amorphous As42Te45S13
functional: an ML model of a learned potential
ρ: 4.96 g/cm^3

a-Se-Si-As (36 at.% Si and 24 at.% As, balance Se)
functional: an ML model of a learned potential
ρ: 3.44 g/cm^3

a-SiScTaON (19.2 at.% Si, 15.5 at.% Sc, 3 at.% Ta, 48.6 at.% O and 13.7 at.% N)
functional: an ML model of a learned potential
ρ: 3.57 g/cm^3

a-SiAlON (21.3 at.% Si, 17.4 at.% Al, 46.6 at.% O and 14.7 at.% N)
functional: an ML model of a learned potential
ρ: 2.70 g/cm^3

amorphous silicon strontium aluminum oxide (Sr/(Si+Sr+Al) = 0.3, Al/(Si+Sr+Al) = 0.16)
functional: an ML model of a learned potential
ρ: 3.08 g/cm^3

amorphous Sb23Si5Ge8Te64
functional: an ML model of a learned potential
ρ: 5.62 g/cm^3

a-Se-Sb-Si (13 at.% Sb and 6 at.% Si, balance Se)
functional: an ML model of a learned potential
ρ: 4.34 g/cm^3

amorphous Si55Al34Sr11 oxide
functional: an ML model of a learned potential
ρ: 2.64 g/cm^3

a-SiAlLaON (23.3 at.% Si, 12.4 at.% Al, 3.1 at.% La, 43.4 at.% O and 17.7 at.% N)
functional: an ML model of a learned potential
ρ: 3.09 g/cm^3

amorphous Ga63Mg22Y15 oxide
functional: an ML model of a learned potential
ρ: 4.21 g/cm^3

amorphous Si87Sc13 oxynitride with 19% N
functional: an ML model of a learned potential
ρ: 2.55 g/cm^3

amorphous Si30Te47Se23
functional: an ML model of a learned potential
ρ: 3.93 g/cm^3

amorphous As29Sb18S37Se16
functional: an ML model of a learned potential
ρ: 3.94 g/cm^3

a-SiLaAlON (19 at.% Si, 13.2 at.% La, 6.6 at.% Al, 48.4 at.% O and 12.9 at.% N)
functional: an ML model of a learned potential
ρ: 4.18 g/cm^3

a-TiSiLaON (18.2 at.% Ti, 10.2 at.% Si, 8 at.% La, 52.7 at.% O and 10.8 at.% N)
functional: an ML model of a learned potential
ρ: 4.44 g/cm^3

a-Se-Ge-Sb-S (20 at.% Ge, 15 at.% Sb and 12 at.% S, balance Se)
functional: an ML model of a learned potential
ρ: 4.20 g/cm^3

a-SiScON (27.5 at.% Si, 8.2 at.% Sc, 58.5 at.% O and 5.8 at.% N)
functional: an ML model of a learned potential
ρ: 2.56 g/cm^3

a-Si-S-Sb-As (34 at.% S, 13 at.% Sb and 8 at.% As, balance Si)
functional: an ML model of a learned potential
ρ: 3.06 g/cm^3

a-SiScON (30.7 at.% Si, 6.7 at.% Sc, 44.4 at.% O and 18.1 at.% N)
functional: an ML model of a learned potential
ρ: 2.72 g/cm^3

a-Te-Si-Ga-Se (34 at.% Si, 20 at.% Ga and 10 at.% Se, balance Te)
functional: an ML model of a learned potential
ρ: 4.33 g/cm^3

amorphous Mg57As31Y12 oxynitride with 12% N
functional: an ML model of a learned potential
ρ: 3.78 g/cm^3

a-SiYTiON (27.7 at.% Si, 7.3 at.% Y, 3.5 at.% Ti, 38.2 at.% O and 23.4 at.% N)
functional: an ML model of a learned potential
ρ: 3.27 g/cm^3

amorphous lanthanum aluminum silicon oxide (Al/(La+Al+Si) = 0.17, Si/(La+Al+Si) = 0.09)
functional: an ML model of a learned potential
ρ: 5.44 g/cm^3

amorphous Se64Sc29Y5Al2 oxide
functional: an ML model of a learned potential
ρ: 3.71 g/cm^3